Machine-learning estimates, not calculations

compound	method	remark	W_sep [J m-2]
Co(0001)/Bi2O3(−101) (bismite type) stack	surrogate r2SCAN+rVV10	this method failed a lab check: a work of adhesion's change between two substrates	1.2
Fm-3m GeTe(111) on P63mc ZnO(10-10)	surrogate r2SCAN+rVV10	-	0.7
Pm-3m TmIn3(111) on Fd-3m Ag2MoO4(111)	surrogate r2SCAN+rVV10	this method failed a lab check: work of separation	2.3
Ca3GeO(110) covered by KDyS2(0001)	surrogate r2SCAN+rVV10	-	0.4
InGaSb2(001) [zincblende (100)] covered by ZnPtF6(12-32)	surrogate r2SCAN+rVV10	-	1
YCuS2(001) covered by Mg3Sb2(0001)	surrogate r2SCAN+rVV10	-	0.7
PdCu3(100) covered by Ho(10-10)	surrogate r2SCAN+rVV10	-	3.5
FeRh(110) covered by HfIr3(100)	surrogate r2SCAN+rVV10	-	5.1